{"compound": "BiSbTeSe glass (atomic ratio Bi:Sb:Te:Se = 15:21:5:59)", "method": "ML-r2SCAN+rVV10", "remark": "a learned potential made the glass", "Young's modulus (Y) [GPa]": 20.8}
{"compound": "praseodymium gallium phosphide (Pr3GaP4)", "space_group": "P3m1, #156", "method": "ML-r2SCAN+rVV10", "enthalpy of formation [eV per atom]": -1.35}
{"compound": "zinc magnesium cobalt fluoride (ZnMgCoF6)", "space_group": "Cmc21, #36", "system": "T/K = 300", "method": "ML-r2SCAN+U", "isotopically pure lattice thermal conductivity [W m-1 K-1]": 6.0}
{"compound": "C13H14FNO2S2Si", "space_group": "P-1", "method": "ML-r2SCAN", "r2SCAN electronic dielectric constant": 2.94}
{"compound": "GaInTe glass (atomic ratio Ga:In:Te = 14:9:77)", "method": "ML-r2SCAN+rVV10", "remark": "a learned potential made the glass", "Young's modulus (Y) [GPa]": 22.5}
{"compound": "CuO8P2Ra2", "space_group": "C2/m, #12", "method": "ML-HSE06", "optical permittivity ε_opt": 2.71}
{"compound": "cadmium aluminum bromide (CdAlBr4)", "space_group": "P-1, #2", "method": "ML-r2SCAN+rVV10", "average electron effective mass [m₀]": 0.70}
{"compound": "zinc beryllium sulfide (Zn4BeS5)", "space_group": "I-4m2, #119", "method": "ML-r2SCAN", "optical permittivity ε_opt": 5.37}
{"compound": "bilayer Ca(OH)2(H2O)", "method": "ML-r2SCAN+rVV10", "remark": "this method failed a lab check", "separation energy per unit area [J m-2]": 0.580}
{"compound": "HfRh2Ta6V6Zn", "space_group": "R-3m, #166", "method": "ML-r2SCAN", "plasma frequency [eV]": 2.66}
{"compound": "Zr-Ni-Zn compound Zr2NiZn6", "space_group": "P-3m1, #164", "method": "ML-r2SCAN", "bulk modulus B [GPa]": 117}
{"compound": "amorphous Ni72Nb14Al14", "method": "ML-r2SCAN", "remark": "a learned potential made the glass", "mass density ρm [g/cm3]": 8.17}
{"compound": "junction between Al0.5625In0.4375As and Al0.125In0.875P, strained to GaAs (001)", "method": "ML-HSE06+SOC", "remark": "this method failed a lab check", "barrier height for electrons going from In0.4375Al0.5625As to In0.875Al0.125P [eV]": -0.19}
{"compound": "a-HfO2/crystalline Ti3TaN4 interface, interfacial oxygen 4.5 nm⁻²", "method": "ML-r2SCAN", "remark": "a learned potential made the glass; this method failed a lab check", "effective workfunction Φ_eff [eV]": 4.93}
{"compound": "manganese(II) metaphosphate", "space_group": "P-31m, #162", "method": "ML-r2SCAN", "r2SCAN electronic dielectric constant": 3.16}
{"compound": "Zr-Cu-Al compound Zr3Cu5Al6", "space_group": "Pmmn, #59", "method": "ML-r2SCAN", "shear modulus [GPa]": 79}